Surrogate-model predictions

formula  method  remark  work of separation [J/m²]
film of P4/nmm BiOI(001) on F4̄3m InP(110)  ML-r²SCAN+rVV10  -  0.3
film of Fm3̄m Cu(110) on P2/c ScTaO₄(010)  ML-r²SCAN+rVV10  this method failed a lab check: work of separation  1